Estimates for ideal, clean interfaces

- P63/mmc CrSb(10-10) grown on P21/c Ba3As14(010): surrogate r²SCAN+rVV10 (remark: this method failed a lab check: work of separation) ideal work of separation (W_sep) 0.68 J/m2
- I4/m Hf5Te4(100) grown on Pm-3n Nb3Sn(110): surrogate r²SCAN+rVV10 ideal work of separation (W_sep) 2.76 J/m2
- wurtzite-structured GaN(11−20)/TiN(001) interface: surrogate r²SCAN+rVV10 (remark: this method failed its lab check) separation work 1.19 J/m2
- I4/mmm In(101) on Pm-3m VTc(100): surrogate r²SCAN+rVV10 ideal work of separation (W_sep) 3.54 J/m2
- R-3m NiCl2(0001) on P42/mmc PtS(101): surrogate r²SCAN+rVV10 ideal work of separation (W_sep) 0.24 J/m2
- P63/mmc Ho(0001) on Cmcm ZrSi2(001): surrogate r²SCAN+rVV10 ideal work of separation (W_sep) 3 J/m2
- P6222 NbSi2(0001) grown on P3221 SiO2(10-10): surrogate r²SCAN+rVV10 (remark: this method failed a lab check: work of separation) ideal work of separation (W_sep) 2.48 J/m2
- I4/mmm In(110) grown on P21/m PbTi3O7(101): surrogate r²SCAN+rVV10 (remark: this method failed a lab check: work of separation) ideal work of separation (W_sep) 0.64 J/m2
- P213 PdGa(100) grown on Pm-3m SrTiO3(100): surrogate r²SCAN+rVV10 (remark: this method failed a lab check: work of separation) ideal work of separation (W_sep) 1.01 J/m2
- Pnma FeB(210) grown on Pm-3m ErMg(110): surrogate r²SCAN+rVV10 ideal work of separation (W_sep) 2.96 J/m2
- Pnma Cs2S(100) grown on F-43m BN(100): surrogate r²SCAN+rVV10 ideal work of separation (W_sep) 1.06 J/m2
- P4/mmm FePt(001) on Cmcm ScGe(010): surrogate r²SCAN+rVV10 ideal work of separation (W_sep) 3.85 J/m2
- Pm-3n W(100) on P6222 TaGe2(10-10): surrogate r²SCAN+rVV10 ideal work of separation (W_sep) 4.76 J/m2
- P213 CoSi(100) grown on P63mc CdS(11-20): surrogate r²SCAN+rVV10 (remark: this method failed a lab check: work of separation) ideal work of separation (W_sep) 1.03 J/m2
- Fm-3m TiC(100) on P41212 TeO2(101): surrogate r²SCAN+rVV10 (remark: this method failed a lab check: work of separation) ideal work of separation (W_sep) 0.96 J/m2
- Fm-3m Ag(100) grown on P-3m1 Ag2BaS2(0001): surrogate r²SCAN+rVV10 (remark: this method failed a lab check: work of separation) ideal work of separation (W_sep) 1.15 J/m2